Calculated results with some random noise added

approximate HSE06 hybrid DFT run on gallium nitride GaN, substitutional S on the N site neighboring substitutional C on the Ga site (remark: the host may rearrange around C_Ga–S_N(0)) finished: binding energy E_b (positive means attraction) for neutral defects = 1.13 eV
approximate HSE06 hybrid DFT run on monoclinic ZrO₂ [P2₁/c], substitutional Ti on the Zr site neighboring substitutional Sc on the Zr site (remark: the host may rearrange around Sc_Zr–Ti_Zr(+1)) finished: binding energy E_b (positive means attraction) for Sc_Zr (q = 0) + Ti_Zr (q = +1) → (Sc_Zr-Ti_Zr) (q = +1) = -0.08 eV
approximate HSE06 hybrid DFT run on HfZrO4 [Pc], Ga on Hf's site next to Y on Hf's site, an ordered alloy (remark: the host may rearrange around Ga_Hf–Y_Hf(0)) finished: binding energy E_b (positive means attraction) for Ga_Hf (q = 0) + Y_Hf (q = 0) → (Ga_Hf-Y_Hf) (q = 0) = 0.49 eV
approximate HSE06 hybrid DFT run on Si, F at an interstitial site neighboring substitutional S finished: binding energy E_b (positive means attraction) for S_Si (q = +1) + Fᵢ (q = -1) → (S_Si-Fᵢ) (q = 0) = 1.83 eV
approximate HSE06 hybrid DFT run on β-Si₃N₄, O at an interstitial site neighboring substitutional C on the N site finished: donor level (+1/0) above E_v = 0.99 eV
approximate r2SCAN meta-GGA run on yttrium oxide Y₂O₃ [Ia3̄], He diffusing interstitially, bixbyite, neutral finished: energy barrier for three-dimensional migration = 0.97 eV
approximate HSE06 hybrid DFT run on alpha-Al2O3 [R-3c], Ca on Al's site next to Hf on Al's site finished: acceptor level (0/-1) above E_v = 7.2 eV
approximate HSE06 hybrid DFT run on beta-Ga₂O₃, substitutional Sn on the Ga site neighboring substitutional Fe on the Ga site finished: binding energy E_b (positive means attraction) for Fermi level at the host's own trapped hole's level = -0.71 eV
approximate HSE06 hybrid DFT run on monoclinic HfO₂, Cu at an interstitial site neighboring substitutional C on the O site (remark: C_O–Cu_i(+7) may not be converged; the host may rearrange around C_O(+6); C_O(+6) may not be converged; a level of C_O–Cu_i may be missing) finished: binding energy E_b (positive means attraction) for C_O (q = +6) + Cuᵢ (q = +1) → (C_O-Cuᵢ) (q = +7) = -0.63 eV
approximate r2SCAN meta-GGA run on lanthanum aluminum oxide LaAlO₃ [R3̄c], W diffusing interstitially, rhombohedral, +2 charge state, unpaired electrons: 2 (remark: If the spin changes on the way, to 0 unpaired electrons, the barrier in r2SCAN could be as low as 1.05 eV, or lower if opposite spins part; If the spin changes on the way, to 0 unpaired electrons, the barrier in HSE06 could be as low as 1.02 eV, or lower if opposite spins part) finished: migration energy along [1 2 1̄] = 1.24 eV
approximate HSE06 hybrid DFT run on 4H-SiC, O at an interstitial site neighboring a vacancy on the Si sublattice (remark: v_Si–O_i(-2) can rearrange into a lower defect; v_Si–O_i can rearrange into a lower defect) finished: double acceptor level (-1/-2) below E_c = 0.47 eV
approximate HSE06 hybrid DFT run on gallium arsenide GaAs, substitutional O on the As site neighboring substitutional O on the As site (remark: the host may rearrange around O_As–O_As(0)) finished: transition level (+2/0) above E_v = -0.04 eV
approximate HSE06 hybrid DFT run on SiO₂ [P3₂21], Cu diffusing interstitially, α-quartz, +1 charge state finished: migration energy along [0 0 1] = 0.13 eV
approximate r2SCAN meta-GGA run on HfSiO₄ [I4₁/amd], Mg diffusing interstitially, zircon-type, +2 charge state finished: migration energy along [0 0 1] = 0.74 eV
approximate r2SCAN meta-GGA run on Ti [P6₃/mmc], vacancy-assisted diffusion of substitutional Mn on Ti sites, hcp finished: migration energy barrier E_m parallel to the (0 0 1) plane = 1.15 eV
approximate HSE06 hybrid DFT run on CuAu-I ordered InGaAs₂, vacancy on the As sublattice neighboring substitutional S on the As site, an ordered alloy finished: binding energy E_b (positive means attraction) for S_As (q = +1) + V_As (q = +1) + 2 e⁻ → (S_As-V_As) (q = 0) = 0.15 eV
approximate HSE06 hybrid DFT run on Ge, F at an interstitial site neighboring a single vacancy finished: triple acceptor level (-2/-3) below E_c = 0.03 eV
approximate HSE06 hybrid DFT run on zircon-type ZrSiO₄, vacancy on the O sublattice neighboring substitutional F on the O site finished: double acceptor level (-1/-2) above E_v = 6.09 eV
approximate HSE06 hybrid DFT run on tin oxide SnO₂ [P4₂/mnm], Ru diffusing interstitially, rutile, +3 charge state, unpaired electrons: 1 (remark: r2SCAN's barrier changed by -0.32 eV from the smaller supercell to the larger, so it may not be converged in the cell's size; If the spin changes on the way, to 3 unpaired electrons, the barrier in r2SCAN could be as low as 1.95 eV; If the spin changes on the way, to 3 unpaired electrons, the barrier in HSE06 could be as low as 2.03 eV) finished: migration energy along [1 1̄ 0] = 2.85 eV
approximate HSE06 hybrid DFT run on zinc-blende InP [F-43m], N on P's site next to O on P's site finished: binding energy E_b (positive means attraction) for neutral defects = 0.03 eV
approximate HSE06 hybrid DFT run on gallium antimonide GaSb, substitutional Si on the Sb site neighboring antisite Ga on the Sb sublattice finished: binding energy E_b (positive means attraction) for Fermi level in the middle of the gap = -0.46 eV
approximate HSE06 hybrid DFT run on hexagonal BN, vacancy on the B sublattice neighboring substitutional Be on the B site (remark: Be_B–v_B(-3) may not be converged; Be_B–v_B can rearrange into a lower defect) finished: triple acceptor level (-2/-3) above E_v = 4.68 eV
approximate HSE06 hybrid DFT run on zinc blende ZnS, vacancy on the Zn sublattice neighboring substitutional Al on the Zn site finished: binding energy E_b (positive means attraction) for neutral defects = 2.71 eV
approximate HSE06 hybrid DFT run on wurtzite ZnO [P63mc], Mg on Zn's site next to interstitial Li finished: binding energy E_b (positive means attraction) for neutral defects = 0.29 eV